At the ML-HSE06 + SOC level, the gallium antimonide–Al0.6875In0.3125Sb heterointerface, strained to GaSb (001) (remark: this method failed a lab check) shows a CBO (Al0.6875In0.3125Sb − GaSb) of 0.43 eV.
According to ML-r2SCAN meta-GGA, the Pt2Ti3(114) surface in I4/mmm has a work function of 4.04 eV.
According to ML-r2SCAN meta-GGA, Be3LiNaO4 in P-1 has a shear modulus G of 89 GPa.
At the ML-r2SCAN+rVV10 level, tin-selenium glass (16 at.% Sn and 84 at.% Se) (remark: a learned potential made the glass) shows a formation energy per atom of -0.08 eV per atom.
At the ML-r2SCAN+rVV10 level, NaLi3Sb4S6O2 in Pm shows an estimated E_gap of 1.25 eV.
According to ML-r2SCAN+rVV10 with HSE06 band edges, the niobium disulfide/1L-GaSe contact (remark: this method failed a lab check) has an electron barrier height of 2.46 eV.
According to ML-r2SCAN+rVV10, NiMnYP2 in I-4m2 has an estimated E_gap of 0.00 eV.
According to ML-r2SCAN with HSE06 band edges, a Ta3Sn/β-Ga2O3(001) stack (remark: this method failed a lab check) has an electron barrier height of 0.17 eV.
At the ML-r2SCAN meta-GGA level, a neutral Y vacancy defect in Au4Pd7Y in P4/mmm (Y-rich regime) shows a formation enthalpy of 5.35 eV.
At the ML-r2SCAN meta-GGA level, largely disordered La3Ni on a-ZrO2, with 4.5 O/nm² at the interface (remark: a learned potential made the glass; this method failed a lab check) shows an effective gate work function φ_m,eff of 3.46 eV.
According to ML-PBEsol + SOC, Al3Zn4CuLa2 in P-4m2 has a ρ(300 K) of 24.3 μΩ·cm.
According to ML-r2SCAN meta-GGA, Pt and Sc on each other's sites in Sc2Pt in Pnma (charge: 0) has a formation energy of a close antisite pair of 2.78 eV.
At the ML-r2SCAN+rVV10 with HSE06 band edges level, a film of cubic zirconia(111) on orthorhombic silicon disulfide (110), coincidence cell 2 shows a VBO (ZrO2 − SiS2) of -0.76 eV.
At the ML-r2SCAN+rVV10 level, Fm-3m ErAs(100) on Fm-3m SnF3(100) (remark: this method failed a lab check) shows a work of interfacial separation of 0.86 J/m^2.
At the ML-r2SCAN meta-GGA level, the (201) surface of ZrP2O7 in Pa-3 shows an ionization potential of 7.87 eV.
According to ML-r2SCAN+rVV10 with HSE06 band edges, a cubic LaMg(111)/orthorhombic germanium monosulfide (001) stack, coincidence cell 4 (remark: this method failed a lab check) has an electron barrier height of 0.90 eV.
At the ML-r2SCAN+rVV10 level, hexagonal LiPd(10-10) on hexagonal titanium(10-11), coincidence cell 4 (remark: this method failed a lab check) shows a work of interfacial separation of 4.28 J/m^2.
At the ML-HSE06 on a learned potential's paths level, S diffusion via vacancies in Bi2S3 in C2/m (ion charge: -2, path: the easiest) shows an E_mig of 0.91 eV.
At the ML-r2SCAN meta-GGA level, ZnTi3C in C2/m shows a ħω_p of 2.27 eV.
At the ML-r2SCAN meta-GGA level, Y6O5 in C2/m shows a ρ(300 K) of 73 μΩ·cm.
At the ML-r2SCAN meta-GGA level, the Li2RbBO3(010) surface in Pmmn (from the bulk band edges) shows an ionization potential of 4.31 eV.
According to ML-r2SCAN meta-GGA, the Fe3ScC(111) surface in Pm-3m has a surface energy σ of 2.12 J/m^2.
At the ML-r2SCAN meta-GGA level, Fe2In2Si3Ge3O18 in R-3 shows a r2SCAN high-frequency relative permittivity of 3.87.
At the ML-r2SCAN meta-GGA level, the silver–palladium anti-site defect pair in Ag4PdSr in Cmcm (charge: 0) shows a formation energy of a close antisite pair of 0.05 eV.